Calculated results with some random noise added

1. SiC, O substituting C and migrating via a C vacancy with charge +2, 3C: approximate r2SCAN migration barrier (in all three dimensions) 4.5 eV
2. β-Ga2O3, Ti on Ga moving with a neighbouring V_Ga with charge -2: approximate r2SCAN migration barrier (along [0 1 0]) 3.18 eV
3. rutile SnO2, +4 state of the Si interstitial: approximate HSE06 (remark: In r2SCAN a form with the displaced host atom further from the guest, or the host further rearranged, lies up to 0.2 eV below the lowest compact form) kinetic barrier to long-range diffusion (along [0 0 1]) 0.45 eV
4. LiTaO3 (R3c), interstitial sulfur diffusion, rhombohedral, charge +2: approximate r2SCAN rate-limiting migration barrier (in all three dimensions) 1.14 eV
5. SiGe, ordered as zinc blende (the real alloy is random), S interstitial carrying total charge 0: approximate r2SCAN (remark: The program warned of excitonic_instability at the lowest form or on the highest hop, so an electronic state may not be the lowest; At the highest saddle the closed shell isn't the lowest electronic state) migration enthalpy (in all three dimensions) 1.71 eV
6. bixbyite Y2O3, interstitial Co, q = +1, unpaired electrons: 2: approximate HSE06 energy barrier for diffusion (excluding formation) (in all three dimensions) 1.19 eV
7. litharge-type SnO, interstitially diffusing Si in charge state +2: approximate HSE06 (remark: r2SCAN's barrier changed by +0.76 eV from the smaller supercell to the larger, so it may not be converged in the cell's size; The r2SCAN search in 216 sites also met a path whose top is at only about 1.3 eV) migration barrier (within the (0 0 1) plane) 1.52 eV
8. zinc-blende GaAs, As-site Se with an adjacent As vacancy, q = -2: approximate r2SCAN energy barrier for diffusion (excluding formation) (in all three dimensions) 2.71 eV
9. LaAlO3 (R-3c), interstitial H atoms [-1], rhombohedral: approximate r2SCAN long-range migration barrier (within the (0 0 1) plane) 1.05 eV
10. rutile TiO2, -5 state of Sc(Ti) diffusing via V(Ti): approximate r2SCAN (remark: The guest and the vacancy have formal charges of one sign, so they may repel, and be kept together only by the definition) migration barrier (in all three dimensions) 1.92 eV
11. α-Al2O3, S_O–V_O pair, q = 0: approximate r2SCAN (remark: At the highest saddle the closed shell isn't the lowest electronic state) migration barrier (within the (0 0 1) plane) 5.55 eV
12. fcc Au, vacancy-mediated Si_Au (V_Au partner): approximate r2SCAN diffusion barrier (in all three dimensions) 0.3 eV
13. Al, interstitially diffusing B, fcc: approximate r2SCAN long-range migration barrier (in all three dimensions) 1.23 eV
14. orthorhombic YF3, Ni(i) in the +2 charge state, unpaired electrons: 2: approximate r2SCAN diffusion barrier (along [0 1 0]) 2 eV
15. zinc-blende ZnTe, mobile interstitial Cl in charge state +1: approximate HSE06 (remark: The final single points moved r2SCAN's barrier by -0.15 eV, so it depends on the k-points, or on which electronic state a run finds) migration barrier (in all three dimensions) 0.57 eV
16. rock-salt MgO, -1 state of P on interstitial sites: approximate r2SCAN migration barrier (in all three dimensions) 0.81 eV
17. InP (F-43m), +1 state of Pt on interstitial sites, zinc-blende, unpaired electrons: 1: approximate HSE06 migration barrier (in all three dimensions) 1.23 eV
18. CaF2 (Fm-3m), +1 state of Br in interstitial configuration, fluorite-type: approximate r2SCAN migration barrier (in all three dimensions) 1.1 eV
19. BN (F-43m), Al_int, q = +1, zinc-blende: approximate r2SCAN (remark: At the highest saddle the closed shell isn't the lowest electronic state) migration barrier (in all three dimensions) 4.11 eV
20. bcc Nb, Cr_Nb with a neighbouring V_Nb: approximate r2SCAN hopping barrier for long-range diffusion (in all three dimensions) 0.39 eV
21. zinc-blende GaSb, Pt_i(0): approximate r2SCAN migration barrier (in all three dimensions) 0.62 eV
22. HfO2 (Pca21), F_O bound to a nearest-neighbour O vacancy carrying total charge +3, polar orthorhombic: approximate r2SCAN (remark: The guest and the vacancy have formal charges of one sign, so they may repel, and be kept together only by the definition) long-range migration barrier (along [0 0 1]) 0.57 eV
23. ZnSe (F-43m), vacancy-mediated Ni diffusion, zinc-blende, on Zn's site, paired with a vacancy of Zn, charge -2, unpaired electrons: 2: approximate r2SCAN migration barrier (in all three dimensions) 1.12 eV
24. SiO2 (P3221), interstitial Al diffusion, α-quartz, charge +1: approximate HSE06 energy barrier for diffusion (excluding formation) (along [0 0 1]) 1.02 eV
25. BeO, -2 state of Zn on Be moving with a neighbouring V_Be, wurtzite: approximate r2SCAN migration barrier (within the (0 0 1) plane) 1.9 eV
26. ZrO2 (P21/c), S migration by the interstitial mechanism, monoclinic, charge -2: approximate r2SCAN (remark: r2SCAN's barrier changed by +0.90 eV from the smaller supercell to the larger, so it may not be converged in the cell's size; The r2SCAN search in 240 sites also met a path whose top is at only about 1.1 eV) energy barrier for diffusion (excluding formation) (within the (1 0 0) plane) 1.46 eV
27. WSe2 (P63/mmc), Fe migration by the interstitial mechanism, bulk 2H, charge 0, unpaired electrons: 2: approximate HSE06 kinetic barrier to long-range diffusion (within the (0 0 1) plane) 0.72 eV
28. CdTe, Br_int carrying total charge -1, zinc-blende: approximate r2SCAN migration barrier (in all three dimensions) 1.01 eV
29. ordered zinc-blende In0.5Ga0.5As (P-4m2), migration of the vanadium interstitial, charge state +2, unpaired electrons: 3: approximate r2SCAN (0 0 1) in-plane migration barrier 0.49 eV
30. TiC (Fm-3m), H migration by the interstitial mechanism, rock-salt: approximate r2SCAN migration energy (in all three dimensions) 0.14 eV
31. AlAs, 0 state of Ge in interstitial configuration, zinc-blende: approximate r2SCAN kinetic barrier to long-range diffusion (in all three dimensions) 0.62 eV
32. rock-salt TiN, As substituting N and migrating via a N vacancy: approximate r2SCAN long-range migration barrier (in all three dimensions) 3.42 eV